According to ML-DFT-r2SCAN, Th5Sn4 in P63/mcm has a predicted band gap of 0.0 eV.